Machine-learning estimates, not calculations

Fd-3m YRh2(100) on R-3 SbI3(10-11) by estimated r²SCAN+rVV10 (remark: this method failed a lab check: work of separation) → ideal work of separation 2.2 J m-2
β-YF3-structured YF3(001) covered by Rh(111) by estimated r²SCAN+rVV10 (remark: this method failed a lab check: a work of adhesion's change between two substrates) → ideal work of separation 0.8 J m-2
Fm-3m TaC(100) on Pnma MoGe2(001) by estimated r²SCAN+rVV10 → ideal work of separation 2.7 J m-2
F-43m BAs(110) on P4mm BaTiO3(210) by estimated r²SCAN+rVV10 → ideal work of separation 0.9 J m-2
P213 CoSi(111) on 6H SiC(0001)A by estimated r²SCAN+rVV10 (remark: this method failed a lab check: work of separation) → ideal work of separation 5.1 J m-2
tetragonal TiAl3(001)/tetragonal Rb2HgO2(101) stack by estimated r²SCAN+rVV10 (remark: this method failed a lab check: work of separation) → ideal work of separation 0.4 J m-2
orthorhombic YGe3(010)/tetragonal MnPt(001) stack by estimated r²SCAN+rVV10 → ideal work of separation 3.9 J m-2
cubic YH2(111)/cubic HgPo(100) stack by estimated r²SCAN+rVV10 → ideal work of separation 1.8 J m-2
orthorhombic YGe(111)/orthorhombic NiSi(001) stack by estimated r²SCAN+rVV10 → ideal work of separation 2.3 J m-2
cubic NdB6(111)/hexagonal La(0001) stack by estimated r²SCAN+rVV10 → ideal work of separation 2.2 J m-2
cubic Pd3Sn(111)/rhombohedral Sb(0001) stack by estimated r²SCAN+rVV10 → ideal work of separation 1.3 J m-2
cubic Ti2C(100)/cubic TaIr3(100) stack by estimated r²SCAN+rVV10 → ideal work of separation 4.8 J m-2
cubic NdPdBi(110)/hexagonal WSe2(0001) stack by estimated r²SCAN+rVV10 → ideal work of separation 0.5 J m-2
orthorhombic V3B4(001)/orthorhombic V2C(111) stack by estimated r²SCAN+rVV10 → ideal work of separation 5 J m-2
orthorhombic CaTi2O4(010)/tetragonal MoSi2(001) stack by estimated r²SCAN+rVV10 → ideal work of separation 2.4 J m-2
orthorhombic NiSb2(101)/orthorhombic Ag3Sn(001) stack by estimated r²SCAN+rVV10 → ideal work of separation 1.3 J m-2
cubic Cu(110)/cubic YMg(110) stack by estimated r²SCAN+rVV10 → ideal work of separation 2.7 J m-2
cubic Cu3Au(100)/cubic YNi2(111) stack by estimated r²SCAN+rVV10 → ideal work of separation 3.5 J m-2
cubic ScRh3(100)/orthorhombic ScGe2(010) stack by estimated r²SCAN+rVV10 → ideal work of separation 5.1 J m-2
tetragonal IrO2(110)/orthorhombic Ru5Si3(010) stack by estimated r²SCAN+rVV10 → ideal work of separation 3.2 J m-2
P4/mmm TiAl(110) on P4/mmm MnPt(101) by estimated r²SCAN+rVV10 → ideal work of separation 3.6 J m-2
hexagonal Sm(0001)/trigonal HfTe2(0001) stack by estimated r²SCAN+rVV10 → ideal work of separation 1.6 J m-2
cubic YPt2(100)/cubic ZrB12(100) stack by estimated r²SCAN+rVV10 → ideal work of separation 3.9 J m-2
P-6m2 NbN(10-10) on Cmcm YGe3(010) by estimated r²SCAN+rVV10 → ideal work of separation 2.7 J m-2